Rough figures, taken from calculations and perturbed at random

{"compound": "SiC", "space_group": "F-43m", "system": "diffusion of interstitial bromine, 3C, q=+1", "method": "approximate r2SCAN", "remark": "r2SCAN's barrier changed by -0.31 eV from the smaller supercell to the larger, so it may not be converged in the cell's size; In r2SCAN a form with the displaced host atom further from the guest, or the host further rearranged, lies up to 0.4 eV below the lowest compact form", "3D migration barrier [eV]": 1.27}